Output of a DFT surrogate for materials that may not exist (not simulated directly).

- Mg1 O6 Pd1 Sc2 (space group P2_1/c), at 300 K: ML-r2SCAN percentage of lattice thermal conductivity from wave-like tunnelling 14.4
- Co1 Li3 O3 (space group Cmmm), at 300 K: ML-r2SCAN+U percentage of lattice thermal conductivity from wave-like tunnelling 4.9